Calculated results with some random noise added

formula  case  theory  remark  result
m-HfO2  Zr_Hf-H_i complex  approximate HSE06  -  +1/-1 charge-state transition energy above the VBM 3.71 eV
4H-SiC  F_i interstitial next to an O_i interstitial  approximate HSE06  -  location of ε(+1/-1) above the valence band edge 1.61 eV
θ-Al2O3  complex of a N atom occupying an O site and the Al vacancy  approximate HSE06  N_O–v_Al(-3) may not be converged; N_O–v_Al can rearrange into a lower defect  (-2/-3) level measured from the valence band maximum 4.14 eV
Hf0.5Zr0.5O2 in hafnia's polar orthorhombic form, with Hf and Zr in alternate (001) planes  Si on Hf's site next to Si on Hf's site  approximate HSE06  -  +1/0 charge-state transition energy above the VBM 1.55 eV